* Ca4AsPBr2 (space group #10): ML-r²SCAN+rVV10 formation energy -1.82 eV/atom
* amorphous SiO2–HfO2 dielectric stack incorporating a layer of In–V–O with cation fractions of 50% In and 50% V: ML-DFT-r2SCAN (remark: a learned potential made the glass; this method failed a lab check; the HfO2 is largely crystalline) threshold-voltage change (ΔVTH) -0.144 V
* SrAu8Sb3(01-12) slab (space group #160): ML-r²SCAN+rVV10 specific surface energy 0.84 J/m^2
* amorphous 70.1SiO2-20.1Al2O3-9.7La2O3 (mol%): an ML model of a learned potential dens. 3.05 g/cm³
* MgRh2Se4 (space group P1): ML-HSE06+D3 formation energy -0.72 eV/atom
* a-As31Sb9Te40Se20: ML-r²SCAN+rVV10 (remark: a learned potential made the glass) formation energy E_f 0.05 eV/atom
* Hf6NiPd9Pt2 (space group #194): ML-DFT-r2SCAN Drude plasma frequency 2.66 eV
* 1L germanium selenide/zirconium carbide (100) interface: ML-r²SCAN+rVV10 unrelaxed work of adhesion 1.03 J/m^2